amorphous Si87Ta13 oxynitride with 11% N; ML-DFT-r2SCAN (remark: a learned potential made the glass); estimated Eg (with band tails) 3.0 eV